According to ML-r2SCAN meta-GGA, SrSnTe₂ (space group R3̄m) has an electronic part of the relative permittivity at the r²SCAN level of 10.3. According to ML-r2SCAN meta-GGA, AlGeSe₃ (space group P3̄1m) has an electronic part of the relative permittivity at the r²SCAN level of 7.45. At the ML-HSE06 hybrid DFT level, NH₄AlGeO₄ (space group Cc) shows an electronic dielectric constant of 2.57. At the ML-r²SCAN and HSE06 level, HfPo₇O₁₆ (space group C2/c) shows an electronic dielectric constant of 5.61. According to ML-r²SCAN+U, CuNi2SeO6 (space group P1) has an electronic dielectric constant of 5.46. At the ML-r2SCAN meta-GGA level, Al₃KTl₂Si₃O₁₂ (space group P3) shows an electronic part of the relative permittivity at the r²SCAN level of 2.79. According to ML-r2SCAN meta-GGA, CuMnFeO3 (space group P21/m) has an electronic dielectric constant of 7.41. According to ML-r²SCAN+rVV10 and HSE06, FeKAs (space group P4/nmm) has an electronic dielectric constant of 8.9. According to ML-HSE06 hybrid DFT, NiCuKF₆ (space group P4/nmm) has an electronic dielectric constant of 3.09. According to ML-r²SCAN and HSE06, SnTi₃O₇ (space group P2₁/m) has an electronic dielectric constant of 5.71. According to ML-r²SCAN and r²SCAN+rVV10, GaN₂H₅F₂ (space group P2) has an electronic dielectric constant of 2.49. At the ML-r2SCAN meta-GGA level, Ba₇Cl₂F₁₂ (space group P6̄) shows an electronic dielectric constant of 2.57.